Q: What does ML-r²SCAN+rVV10 give for KAg2PSe3S [Cm]?
A: The electron effective mass is 0.247 m0.

Q: What does ML-DFT-r2SCAN give for Ba3CdTe5 [P63/m]?
A: The electron effective mass is 0.52 m0.

Task: estimate the ML-DFT-r2SCAN result for Rb3TlGe2O8 [P-3m1].
Answer: electron effective mass 1.00 m0

Task: estimate the ML-r²SCAN+rVV10 result for C20H20Br2FeN4O2 [P-1].
Answer: electron effective mass 7.4 m0

Task: estimate the ML-r²SCAN+rVV10 result for triclinic C<sub>14</sub>H<sub>20</sub>CuN<sub>10</sub>O<sub>8</sub> [#2].
Answer: electron effective mass 27.1 m0

Q: What does ML-r²SCAN+rVV10 give for MnC6N2H4Br2 [#4]?
A: The electron effective mass is 6.8 m0.

Task: estimate the ML-r²SCAN+rVV10 result for triclinic AcLa<sub>2</sub>S<sub>12</sub>Sn<sub>6</sub>Tl<sub>3</sub> [#1].
Answer: electron effective mass 0.52 m0

Q: What does ML-DFT-r2SCAN give for monoclinic Al<sub>2</sub>B<sub>4</sub>CaO<sub>10</sub> [#14]?
A: The electron effective mass is 0.63 m0.

Q: What does ML-DFT-r2SCAN give for triclinic Ag<sub>7</sub>La<sub>2</sub>O<sub>14</sub> [#1]?
A: The electron effective mass is 5.3 m0.

Task: estimate the ML-r²SCAN+rVV10 result for orthorhombic GeInK<sub>4</sub>NaS<sub>9</sub>Sc<sub>2</sub> [#23].
Answer: electron effective mass 1.17 m0

Q: What does ML-DFT-r2SCAN give for orthorhombic Ge<sub>6</sub>K<sub>4</sub>SiSn<sub>12</sub>Zn<sub>2</sub> [#38]?
A: The electron effective mass is 0.260 m0.

Task: estimate the ML-r²SCAN+rVV10 result for C10H12N2O6S2 [P21/c].
Answer: electron effective mass 4.9 m0

Task: estimate the ML-DFT-r2SCAN result for cubic BiLaNa<sub>2</sub>O<sub>8</sub>Si<sub>2</sub> [#198].
Answer: electron effective mass 3.0 m0

Q: What does ML-r²SCAN+rVV10 give for Ba2BeAs2 [Ibam]?
A: The electron effective mass is 0.48 m0.

Q: What does ML-DFT-r2SCAN give for orthorhombic O<sub>5</sub>Rb<sub>3</sub>Re [#63]?
A: The electron effective mass is 3.3 m0.

Task: estimate the ML-r²SCAN+rVV10 result for C15H11ClN2O3 [P-1].
Answer: electron effective mass 7.9 m0